In0.5625Al0.4375As0.0625P0.9375–Al0.1875Ga0.8125As0.0625P0.9375 heterointerface, strained to GaAs (001) | ML-HSE06 + spin-orbit coupling (remark: this method failed a lab check) | ΔEv (In0.5625Al0.4375As0.0625P0.9375 relative to Al0.1875Ga0.8125As0.0625P0.9375): -0.3 eV
film of Al3Sr on ZrO2, with 7 interfacial O atoms per nm² | ML-r²SCAN (remark: a learned potential made the glass) | unrelaxed work of separation: 3.0 J m-2
amorphous Si0.88Sr0.12OxNy (N/(N+O) = 0.29) | ML-HSE (remark: a learned potential made the glass) | estimated E_gap (incl. tail states): 4.4 eV
film of crystalline Ta3Ru on ZrO2 | ML-r²SCAN (remark: a learned potential made the glass) | unrelaxed work of separation: 3.6 J m-2
Al0.8125Ga0.1875As–ZnSe heterointerface, strained to AlAs (001) | ML-HSE06 + spin-orbit coupling (remark: this method failed a lab check) | ΔEc (ZnSe relative to Al0.8125Ga0.1875As): -0.2 eV
film of NiAl(110) on Si2N2O(110) (sinoite structure) | ML-r2SCAN+rVV10 with HSE06 band edges | electron injection barrier: 4.0 eV
film of crystalline TlTaN2 on HfO2 | ML-r²SCAN (remark: a learned potential made the glass; this method failed a lab check) | effective work function of the metal on the dielectric: 4.1 eV
film of Ta0.7Zr0.3O2.35 on GaN | ML-r2SCAN with hybrid band edges (remark: a learned potential made the glass; this method failed a lab check) | conduction-band offset ΔEc (Ta0.7Zr0.3O2.35 relative to GaN): 1.3 eV
K3GeP5 (space group No. 15), pair of P_Ge and Ge_P antisite defects, charge: 0 | ML-r²SCAN | site-exchange energy for two neighboring atoms: 0.9 eV
Fm-3m MgSe(100) on P-4m2 InGaP2(001) [zincblende (100)] | ML-r2SCAN+rVV10 (remark: this method failed a lab check) | interface separation energy: 0.8 J m-2
yttrium niobate (space group No. 13), interstitial H | an ML model of the study of a defect (r2SCAN, against HSE06's band edges) (remark: further charges may be stable) | defect formation energy at mid-gap under the most favorable growth conditions: 0.6 eV
Rb7AsS2 (space group Immm) | ML-HSE06+D3 | ΔEf: -0.8 eV/atom
Tm2Y2O5S2 (space group No. 139) | ML-r²SCAN (remark: without LO-TO splitting) | highest-frequency Γ mode without LO–TO splitting: 762 cm^-1
Mg5Ag4Bi (space group P4/mmm) | ML-r²SCAN | bulk modulus B: 60 GPa
Ba5BeO6 (space group No. 5) | ML-GGA-PBEsol | shear modulus of elasticity: 30 GPa
Hg0.6875Cd0.3125Te–Zn0.125Cd0.25Mg0.625Te heterointerface, strained to CdTe (001) | ML-HSE06 + spin-orbit coupling (remark: this method failed a lab check) | ΔEv (Hg0.6875Cd0.3125Te relative to Zn0.125Cd0.25Mg0.625Te): 0.7 eV